Neural-network predictions (not simulated directly).

[ML-HSE06 with spin–orbit coupling] InSb₀.₁₂₅As₀.₈₇₅/In₀.₁₂₅Al₀.₈₇₅As₀.₆₈₇₅P₀.₃₁₂₅, coherently strained to (001)-oriented In₀.₇₅Al₀.₂₅As (remark: this method failed a lab check): hole barrier from the first layer into the second = 0.55 eV
[ML-r2SCAN+rVV10] amorphous Ge27Se46S27 (remark: a learned potential made the glass): Young's modulus = 13.1 GPa
[ML-HSE06] Hg₂Fe₂Ba₅O₁₁ (P2₁, monoclinic), (1 0 0)-oriented surface, from the bulk band edges: ionization potential = 4.59 eV
[ML-r²SCAN] In₂Nb₃O (P4₁32, cubic): plasma energy in r2SCAN = 1.91 eV
[ML-r2SCAN with HSE06 band edges] PbCO₃ (Pnma, orthorhombic), interstitial Pb (Pbᵢ), in the growth that favours it most (remark: further charges may be stable): formation energy with Fermi level in mid gap = 2.07 eV
[ML-r²SCAN] GaTlTe₂ (R-3m, rhombohedral), (10-14)-oriented surface: ionization potential = 4.69 eV
[ML-r2SCAN+rVV10] Nb3Pt (Pm-3n), (221) surface: work function = 4.01 eV
[ML-r2SCAN+U] YbKFr₂F₆ (Fm-3m, cubic), (1 1 1)-oriented surface: ionization potential = 4.74 eV
[ML-r²SCAN] Mg₁₆B₈SbP₇N₃₂ (Cm, monoclinic), (0 1 0)-oriented surface: surface energy = 1.58 J/m²
[ML-r2SCAN+rVV10] monolayer GeSe on Au(110): unrelaxed work of separation = 1.11 J/m²
[ML-r²SCAN] AlO_x-inserted amorphous SiO₂/HfO₂ at a cation dose of 10.9×10¹⁴ cm⁻² (remark: a learned potential made the glass; this method failed a lab check; the HfO2 is largely crystalline): threshold shift = 0.200 V
[ML-r2SCAN+rVV10 with HSE06 band edges] Co₂FeAl(110) on a Ba₂Bi₂O₅(10-1) substrate (remark: this method failed a lab check): electron barrier = 0.70 eV